# ML estimates for known or invented materials

Calculations on N substituting for Te in AlFe3Co4Te4 (P-1) with ML-HSE06 hybrid DFT (remark: further charges may be stable) yield an acceptor ionization energy (0/-1) of 0.4 eV. Calculations on Nb on Mo's site in La2Mo3O12 (Pbcn) with ML-r2SCAN with HSE06 band edges (remark: further charges may be stable) yield an acceptor ionization energy (0/-1) of 1.6 eV. Calculations on a Cs-on-Cu antisite in CsCu3S2 (C2/m) with ML-DD-RSH-CAM (remark: further charges may be stable) yield an acceptor ionization energy (0/-1) of 1.9 eV. Calculations on C substituting for P in Ag2Sn2Ge3P6 (I-42m) with ML-r2SCAN+rVV10 with HSE06 band edges (remark: further charges may be stable) yield an acceptor ionization energy (0/-1) of 0.0 eV.